Estimates, from a fitted model

Columns: ML-estimated direct gap [eV]; ML-estimated energy of formation [eV/atom]; ML-estimated average atomic volume [Å³ per atom]; ML-estimated fundamental gap [eV]; ML-estimated tensile modulus [GPa]
SrYCuO3, 3.76 -2.80 16.06 3.4 106
Tl4SiS4 (Cc, no. 9), 2.17 -0.56 26.9 2.1 19.7
Dy2BiAuI6Cl6, 2.28 -1.24 35.4 1.8 17.9
Hf0.57Ta0.5N0.5O1.43, 2.56 -2.91 11.34 2.1 296
Na2WCl6, 2.01 -1.51 24.8 1.9 20.6
LaN0.799C0.141, 0.63 -1.39 19.31 0.73 131
NdAlTe3, 1.24 -1.16 31.3 1.1 48.9
Al4GeC4, 2.87 -0.15 11.73 2.3 254